crystal	method	remark	WF_eff [eV]
largely disordered Hf3Ca on amorphous ZrO2 with 2 O/nm² between them	ML-r²SCAN	a learned potential made the glass; this method failed a lab check	3.48
HfRh on amorphous ZrO2 with 2 O/nm² between them	ML-r²SCAN	a learned potential made the glass; this method failed a lab check	3.74
largely disordered Pb₃Al on an a-Al₂O₃ substrate, with 7 interfacial O atoms per nm²	ML-r²SCAN	a learned potential made the glass; this method failed a lab check	4.80
Tl₃Zr on an a-ZrO₂ substrate	ML-r²SCAN	a learned potential made the glass; this method failed a lab check	3.73
Al₃Au on an a-HfO₂ substrate, with 7 interfacial O atoms per nm²	ML-r²SCAN	a learned potential made the glass; this method failed a lab check	3.49
Sn on an a-HfSiO₄ substrate	ML-r²SCAN	a learned potential made the glass; this method failed a lab check	4.39
LaSr on an a-HfSiO₄ substrate	ML-r²SCAN	a learned potential made the glass; this method failed a lab check	3.62
crystalline Pd3HfN4 on amorphous ZrO2 with 7 O/nm² between them	ML-r²SCAN	a learned potential made the glass; this method failed a lab check	5.05
Ru₃Be on an a-ZrO₂ substrate, with 2 interfacial O atoms per nm²	ML-r²SCAN	a learned potential made the glass; this method failed a lab check	4.48
W₃Cd on an a-Al₂O₃ substrate, with 2 interfacial O atoms per nm²	ML-r²SCAN	a learned potential made the glass; this method failed a lab check	4.31
PtTa on an a-HfO₂ substrate, with 7 interfacial O atoms per nm²	ML-r²SCAN	a learned potential made the glass; this method failed a lab check	4.71
SbSr on amorphous HfSiO4	ML-r²SCAN	a learned potential made the glass; this method failed a lab check	3.74
PdV on amorphous ZrO2	ML-r²SCAN	a learned potential made the glass; this method failed a lab check	4.20
crystalline Hf₃LuRu₄ on an a-Al₂O₃ substrate	ML-r²SCAN	a learned potential made the glass; this method failed a lab check	3.88
Pt₃Pd on an a-HfO₂ substrate	ML-r²SCAN	a learned potential made the glass; this method failed a lab check	5.08
largely disordered Cr3Zr on amorphous ZrO2 with 4.5 O/nm² between them	ML-r²SCAN	a learned potential made the glass; this method failed a lab check	3.67
Hf₃Ta on an a-Al₂O₃ substrate	ML-r²SCAN	a learned potential made the glass; this method failed a lab check	3.66
Bi₃Ti on an a-Al₂O₃ substrate, with 4.5 interfacial O atoms per nm²	ML-r²SCAN	a learned potential made the glass; this method failed a lab check	4.55
TcNb on an a-ZrO₂ substrate	ML-r²SCAN	a learned potential made the glass; this method failed a lab check	4.00
crystalline OsC on an a-Al₂O₃ substrate, with 4.5 interfacial O atoms per nm²	ML-r²SCAN	a learned potential made the glass; this method failed a lab check	5.39
largely disordered AlIr on an a-HfO₂ substrate, with 7 interfacial O atoms per nm²	ML-r²SCAN	a learned potential made the glass; this method failed a lab check	4.48
crystalline MoTiC₂ on an a-ZrO₂ substrate, with 7 interfacial O atoms per nm²	ML-r²SCAN	a learned potential made the glass; this method failed a lab check	4.15
Fe3Tc on amorphous HfO2	ML-r²SCAN	a learned potential made the glass; this method failed a lab check	4.19
crystalline Hf₃TlN₄ on an a-ZrO₂ substrate	ML-r²SCAN	a learned potential made the glass; this method failed a lab check	3.77